# Approximate values from a learned model for known or invented materials (not first-principles results)

When hexagonal YAl₃Zn₃Cu₁₁ (P6̄m2) is calculated with ML-r²SCAN, the normalized volume derivative of the magnetic moment, (V/M)(dM/dV) is 0.7. We ran ML-r2SCAN+U on monoclinic BaCo₂RuO₅ (C2/m) and found that its normalized volume derivative of the magnetic moment, (V/M)(dM/dV) is 0.3. When tetragonal Fe₂ZnAl (P4/mmm) is calculated with ML-r²SCAN, the normalized volume derivative of the magnetic moment, (V/M)(dM/dV) is 0.7. When monoclinic CoIr₂F₈ (C2/m) is calculated with ML-r2SCAN+U, the normalized volume derivative of the magnetic moment, (V/M)(dM/dV) is 0.1. When monoclinic Ti₆Zn₆Cu₆BIr₃Pt₂ (P2₁/m) is calculated with ML-r²SCAN, the normalized volume derivative of the magnetic moment, (V/M)(dM/dV) is 3.0. When monoclinic Cu₃O₂(SmO₃) (P2/m) is calculated with ML-r2SCAN+U (remark: 4f moments left out), the normalized volume derivative of the magnetic moment, (V/M)(dM/dV) is 0.3. We ran ML-r2SCAN+U on KMoReO7 (Cmc21) and found that its normalized volume derivative of the magnetic moment, (V/M)(dM/dV) is 0.1. We ran ML-r²SCAN on cubic Hf₂Mn₄Fe₃Pd₃ (I4̄3m) and found that its normalized volume derivative of the magnetic moment, (V/M)(dM/dV) is 0.7.